# A fitted model's guesses for known or invented materials (not first-principles results)

The (011) facet of monoclinic NiRuP₆ (space group C2/m) was studied in ML-DFT (r2SCAN), where its E_ads(O) from r2SCAN equals -0.1 eV.
orthorhombic Na₂CuAs (space group Cmcm) was studied in ML-DFT (r2SCAN), where its electron effective mass equals 0.3 mₑ.